Surrogate-model predictions

the tetragonal Co₂B (110)/rock-salt LuN (100) interface was studied in surrogate r2SCAN+rVV10 (remark: this method failed a lab check: work of separation), where its interfacial work of separation equals 2.8 J m⁻². the cubic Pd₃Sn (100)/antiperovskite K₃OI (100) interface was studied in surrogate r2SCAN+rVV10 (remark: this method failed a lab check: work of separation), where its interfacial work of separation equals 1.25 J m⁻².